ML-r2SCAN with HSE06 band edges gives Ge on Al's site in AlNbO4 (C2/m) (remark: further charges may be stable) a (1+/0) defect level above the top of the valence band of 4.4 eV.

an ML model of the study of adsorption in HSE06 (starting from r2SCAN's structures) gives GaPd₆Se(001) (C2/m) an energy of adsorption of OH from the Heyd–Scuseria–Ernzerhof (HSE06) functional of 0.8 eV.

ML-r2SCAN+rVV10 with HSE06 band edges predicts that HfO₂(101̄) [P2₁/c]/Ga₂O₃(100) [C2/m] has a valence-band edge of HfO₂ above that of Ga₂O₃ of 0.5 eV.

ML-HSE06 gives P-site N (NP) in ordered InAs₀.₇₅P₀.₂₅ (P4̄3m) (remark: further charges may be stable) a (1+/0) defect level above the top of the valence band of 0.0 eV.

ML-r2SCAN predicts that amorphous 83SiO₂·17Ta₂O₅ (remark: a learned potential made the glass) has a predicted bandgap energy with band tails included of 4.2 eV.

ML-r2SCAN+D3 gives amorphous Sc₁₈As₁₉Se₅₁S₁₂ (remark: a learned potential made the glass) a predicted electronic gap not counting tail states of 1.8 eV.

ML-r2SCAN+rVV10 gives MoS₂(0001) [P6₃/mmc]/Ag₅SbS₄(010) [Cmc2₁], lattice match 2 (remark: this method failed a lab check) an ideal work of separation (W_sep) of 0.2 J m-2.

ML-r2SCAN+rVV10 with HSE06 band edges predicts that MgO₂H₂(0001) [P3̄m1] with an YSi₂(101) [I4₁/amd] overlayer (remark: this method failed a lab check) has an E_c − E_F at the interface of 2.0 eV.

ML-r2SCAN+rVV10 predicts that ZrC(100)/Bi₂Se₃ monolayer has an ideal work of separation (unrelaxed) of 0.6 J m-2.

ML-r2SCAN with HSE06 band edges gives Fe₃Sn on top of SiGe(110) (remark: this method failed a lab check) an E_c − E_F at the interface of 0.6 eV.

ML-r2SCAN+rVV10 gives RbScS2 (P63/mmc) a hole effective mass m_h* of 0.9 m₀.

ML-RPBE gives Ir₈Na₅B₈(110) (I4/mmm) a ΔE_OH* (RPBE) of -1.1 eV.